Estimates for ideal, clean interfaces

Cmcm TiSi2(001) on I-42m V3S(101); ML-predicted r2SCAN+rVV10; W_sep 3.2 J/m2
MgB2 (10-11) covered by NbSe2 (0001); ML-predicted r2SCAN+rVV10; W_sep 1.2 J/m2
Ga2AsP (100) [zincblende (110)] covered by TiSb2 (112); ML-predicted r2SCAN+rVV10 (remark: this method failed a lab check: work of separation); W_sep 1.4 J/m2
Ag(111) on SrF2(110) (fluorite structure); ML-predicted r2SCAN+rVV10 (remark: this method failed a lab check: a work of adhesion's change between two substrates); W_sep 0.4 J/m2